Values estimated by a neural network for real and hypothetical materials (not first-principles results)

When LaAmTeO6 (P212121) is calculated with ML-DFT (r2SCAN), the bulk modulus is 125 GPa.

We ran ML-DFT (r2SCAN) on the (110) Mn2HfAl surface (Fm-3m) and found that its surface energy is 1.76 J/m2.